Surrogate-model predictions

formula & theory & work of separation [J m-2] \\
\hline
P4/mmm CuAu(101) on Pmmn RuB2(001) & surrogate r²SCAN+rVV10 & 3.1 \\